Crystal	Theory	Remark	Average coordination number Z
amorphous zinc-yttrium (69 at.% Zn and 31 at.% Y, 2.267 g/cc)	ML-r2SCAN+rVV10	a learned potential made the glass; the potential biases the coordination	7.8
amorphous In4Se40Y56	ML-r2SCAN+rVV10	a learned potential made the glass	8.3